Estimates, from a fitted model

# ML-estimated lattice constant a [angstroms]; ML-estimated mean atomic volume [Å³/atom]; ML-estimated modulus of compression [GPa]
BaH₂C₂O₄ (#92) | 8.06 12.65 28
Ba2CaGe2O7 (P-421m) | 8.40 16.54 80
strontium aluminum gallium germanide (SrAl₀.₈₉Ga₀.₁₁Ge) (#187) | 4.388 25.2 50
potassium molybdenum fluoride (K₂MoF₆) (#164) | 5.717 15.56 27
RbHoPHO5 (P43212) | 7.85 13.16 62
Ir3 Si7 Zr1 (#167) | 7.02 14.65 200
NiOSc (F-43m) | 5.465 11.85 160
cesium titanium silver selenide (Cs₂TiAg₂Se₄) (#132) | 6.211 30.1 23
Br10 K4 Mn2 O1 (#139) | 8.98 30.1 16
Hg₄ZnGa₁.₈In₀.₂Te₈ (#216) | 7.99 31.5 37
Br2 H12 O14 Zn1 (#164) | 7.29 9.98 23
vanadium nickel nitride (VNiN) (#216) | 4.875 9.72 240
InFePO (P4/nmm) | 3.730 15.50 90
Ag6 Ge3 Y2 (#189) | 8.42 18.99 90
ScCsSn intermetallic (#187) | 5.092 37.8 21
cadmium nickel sulfide (Cd₀.₇Ni₀.₃S) (#186) | 5.147 21.4 64
yttrium cadmium arsenide (YCdAs) (#216) | 6.94 23.7 68
iridium rhodium oxide (Ir₀.₀₆Rh₀.₉₄O₂) (#136) | 4.564 10.46 250
sodium zirconium bismuth selenide (NaZr₂BiSe₆) (#221) | 5.689 25.9 41
Rb3Te (Fm-3m) | 8.23 57.0 9
lutetium cobalt silicide (LuCo₂Si₂) (#139) | 3.832 14.33 160
lithium cerium antimonide (Li₃CeSb₂) (#164) | 4.666 22.6 42
magnesium aluminum telluride (MgAl₂Te₄) (#140) | 7.78 30.3 32
SrFe0.7Ni0.3O3 (Pm-3m) | 4.121 11.54 140